Predictions of a model fitted to DFT for known or invented materials.

Formula  Symmetry  Method  Remark  Result
Ga₄SnAs₂S  I4̄2m  ML-r²SCAN+rVV10  -  conduction-band effective mass 0.072 m_e
amorphous hafnium aluminum tantalum oxide (Hf₀.₃₅Al₀.₃₄Ta₀.₃₁O₁.₉₈₅)  -  ML-r²SCAN+rVV10  a learned potential made the glass  gravimetric density 7.24 g/cc